Machine-learning estimates, not calculations

Crystal; Symmetry; System; Functional; Result
wurtzite AlN; -; Ga_Al-Mo_Al pair; ML-predicted HSE06; fixed-charge binding energy (q = -2) 0.02 eV
C; Fd-3m; Be migration by the vacancy mechanism, diamond-cubic, on C's site, paired with a vacancy of C, charge 0; ML-predicted r2SCAN; migration barrier 5.8 eV